Calculated results with some random noise added

When a complex of C at the O position and N at the O position in m-ZrO2 is calculated with approximate hybrid DFT (HSE06) (remark: a level of C_O–N_O may be missing), the ε(+/3-) − E_v is 3.83 eV. When N on Te's site next to a vacancy of Zn in ZnTe (space group F-43m) is calculated with approximate hybrid DFT (HSE06) (remark: N_Te–v_Zn can rearrange into a lower defect), the ε(-/2-) − E_v is 0.16 eV. When a complex of F at the O position and a H interstitial in θ-Al2O3 (space group C2/m, no. 12) is calculated with approximate hybrid DFT (HSE06), the pairing energy (> 0 is attractive) for neutral pair from neutral constituents is 4.18 eV. When interstitial Fe (Fe_i) diffusion in SiC (space group P6_3mc, no. 186) (4H, charge state 0, unpaired electrons: 2) is calculated with approximate DFT (r2SCAN), the energy barrier for migration within the (0 0 1) plane is 1.97 eV. We ran approximate hybrid DFT (HSE06) on a complex of a Ga-on-As antisite and O at the As position in zinc-blende GaAs and found that its ε(0/-) − E_v is 0.71 eV. We ran approximate hybrid DFT (HSE06) on a complex of N at the O position and N at the O position in cubic Sc2O3 (space group Ia-3, no. 206) and found that its ε(2+/+) − E_v is 2.88 eV. When a complex of Ba at the Hf position and a F interstitial in m-HfO2 is calculated with approximate hybrid DFT (HSE06) (remark: Ba_Hf–F_i can rearrange into a lower defect; the host may rearrange around Ba_Hf(0); the host may rearrange around F_i(0); F_i can rearrange into a lower defect), the pairing energy (> 0 is attractive) for (Ba_Hf-F_i)× formed from Ba_Hf× + F_i× is 1.38 eV. We ran approximate DFT (r2SCAN) on C migration by the interstitial mechanism in Au (space group Fm-3m) (fcc) and found that its E_mig for 3D diffusion is 0.58 eV. When Mg on Ti's site next to Nb on Ti's site in tetragonal SrTiO3 (space group I4/mcm) is calculated with approximate hybrid DFT (HSE06) (remark: sensitive to the host's soft mode; the perfect host can distort, which the reference lacks; the host may rearrange around Mg_Ti–Nb_Ti(+1)), the ε(+/-) − E_v is 0.71 eV. When a complex of Be at the Al position and a vacancy on the N sublattice in 2H-AlN is calculated with approximate hybrid DFT (HSE06), the pairing energy (> 0 is attractive) for (Be_Al-V_N)′ formed from Be_Al′ + V_N× is 0.61 eV. When F on O's site next to Zr on La's site in hexagonal La2O3 (space group P-3m1) is calculated with approximate hybrid DFT (HSE06) (remark: a level of Zr_La(0) may be missing), the pairing energy (> 0 is attractive) for (F_O-Zr_La)• formed from F_O• + Zr_La× is 0.43 eV. We ran approximate hybrid DFT (HSE06) on interstitial La (La_i) diffusion in C (space group Fd-3m, no. 227) (diamond-cubic, charge state +3) (remark: In r2SCAN, with 2 unpaired electrons, a form that isn't compact lies up to 1.6 eV below the one that the barrier counts from) and found that its E_mig for 3D diffusion is 2.8 eV. When a complex of Al at the Ga position and S at the N position in wurtzite GaN is calculated with approximate hybrid DFT (HSE06), the pairing energy (> 0 is attractive) for E_F = E_v + E_g/2 is -0.09 eV. We ran approximate hybrid DFT (HSE06) on a complex of Al at the Ti position and F at the O position in rutile TiO2 (space group P4_2/mnm, no. 136) (remark: sensitive to the host's soft mode) and found that its E_c − ε(0/-) is 0.42 eV. When Al on Si's site next to Al on Si's site in HfSiO4 (space group I41/amd) is calculated with approximate hybrid DFT (HSE06), the ε(0/2-) − E_v is 0.97 eV. We ran approximate DFT (r2SCAN) on Zr migration by the interstitial mechanism in Ge (space group Fd-3m) (diamond-cubic, charge +2, unpaired electrons: 2) and found that its E_mig for 3D diffusion is 1.56 eV. When interstitial Zn (Zn_i) diffusion in GaSb (space group F-43m, no. 216) (zinc-blende, charge state 0) is calculated with approximate DFT (r2SCAN) (remark: At the lowest form or the saddle a carrier is only weakly bound, and spreads over much of the supercell), the E_mig for 3D diffusion is 1.84 eV. We ran approximate hybrid DFT (HSE06) on interstitial S (S_i) diffusion in ZnSe (space group F-43m, no. 216) (zinc-blende, charge state 0) and found that its E_mig for 3D diffusion is 0.34 eV. We ran approximate hybrid DFT (HSE06) on interstitial H next to interstitial H in HfZrO4 (space group Pc) (an ordered alloy) and found that its pairing energy (> 0 is attractive) for (H_i-H_i)′′ formed from H_i′ + H_i′ is 0.23 eV. We ran approximate hybrid DFT (HSE06) on Hf on Y's site next to Zr on Y's site in cubic Y2O3 (space group Ia-3) and found that its ε(0/-) − E_v is 5.33 eV. We ran approximate hybrid DFT (HSE06) on a complex of Hf at the Ga position and Sn at the Ga position in beta-Ga2O3 and found that its pairing energy (> 0 is attractive) for (Hf_Ga-Sn_Ga)•• formed from Hf_Ga• + Sn_Ga• is -0.56 eV. When N on O's site next to Zn on In's site in bixbyite In2O3 (space group Ia-3) is calculated with approximate hybrid DFT (HSE06), the pairing energy (> 0 is attractive) for (N_O-Zn_In)••• formed from N_O•••• + Zn_In′ is 2.71 eV. When Ti on Si's site next to interstitial H in β-Si3N4 (space group P63/m) is calculated with approximate hybrid DFT (HSE06), the ε(+/0) − E_v is 2.48 eV. We ran approximate hybrid DFT (HSE06) on a complex of O at the P position and a P-on-In antisite in ZB InP and found that its pairing energy (> 0 is attractive) for p-type limit, E_F = E_v is 0.33 eV. We ran approximate hybrid DFT (HSE06) on a complex of Cl at the O position and Sn at the Zn position in wurtzite ZnO (space group P6_3mc, no. 186) and found that its pairing energy (> 0 is attractive) for neutral pair from neutral constituents is -0.11 eV. When interstitial C (C_i) diffusion in BN (space group P6_3/mmc, no. 194) (hexagonal, charge state -2) is calculated with approximate DFT (r2SCAN), the energy barrier for migration within the (0 0 1) plane is 1.34 eV. When Ga on Zn's site next to a vacancy of O in InGaZnO4 (space group P2/m) (an ordered alloy) is calculated with approximate hybrid DFT (HSE06), the pairing energy (> 0 is attractive) for n-type limit, E_F = E_c is -0.39 eV. We ran approximate hybrid DFT (HSE06) on Cl on S's site next to interstitial H in zinc-blende ZnS (space group F-43m) and found that its pairing energy (> 0 is attractive) for neutral pair from neutral constituents is 2.78 eV. When Cr migration by the interstitial mechanism in InGaAs2 (space group P-4m2) (ordered zinc-blende, charge +1, unpaired electrons: 5) is calculated with approximate DFT (r2SCAN), the energy barrier for migration within the (0 0 1) plane is 0.05 eV. When a complex of F at the O position and a vacancy on the O sublattice in rutile GeO2 is calculated with approximate hybrid DFT (HSE06), the pairing energy (> 0 is attractive) for (F_O-V_O)••• formed from F_O• + V_O•• is -0.7 eV.